| Formula | Symmetry | Case | Theory | Remark | Result |
|---|---|---|---|---|---|
| Zr4ScSi3 | I4/mcm, no. 140 | - | ML-r2SCAN | - | estimated VBM–CBM gap 0.00 eV |
| lithium metazirconate | C2/m, no. 12 | - | ML-r2SCAN | - | low-frequency dielectric constant 30.7 |
| Na5PuO6 | C2/m | - | ML-r²SCAN and HSE06 | - | low-frequency dielectric constant 10.4 |
| CrPTeS3 | C2/m | - | ML-r²SCAN+rVV10 | - | heat of formation -0.49 eV atom⁻¹ |
| PbC10N2H8Br2 | C2/c, no. 15 | - | ML-r²SCAN and r²SCAN+rVV10 | - | low-frequency dielectric constant 6.24 |
| Ge/In0.0625Al0.875Ga0.0625As heterostructure, coherently strained to (001)-oriented GaAs | - | - | ML-HSE06 + SOC | this method failed a lab check | conduction-band edge of In0.0625Al0.875Ga0.0625As above that of Ge 0.06 eV |
| Zr12Co4Tc9Rh3 | Amm2 | - | ML-r2SCAN | - | bulk modulus B_0 185 GPa |
| nickel niobate | Pbcn, no. 60 | Nb antisite on the Ni site (Nb_Ni), under the most favorable growth conditions for the defect | ML-r²SCAN with HSE06 band edges | further charges may be stable | defect formation enthalpy with the Fermi energy at midgap -1.25 eV |
| GeGa2(0001) surface | P6/mmm, no. 191 | - | ML-r2SCAN | - | vacuum work function 4.42 eV |
| PtW gate on a-HfSiO4 | - | - | ML-r2SCAN | a learned potential made the glass; this method failed a lab check | Φ_m,eff 4.77 eV |
| RuSr on amorphous SiO2 | - | - | ML-r2SCAN | a learned potential made the glass | work of adhesion W_ad for rigid separation 2.14 J/m² |
| CuCo | R-3m, no. 166 | - | ML-HSE06 | - | estimated VBM–CBM gap 0.00 eV |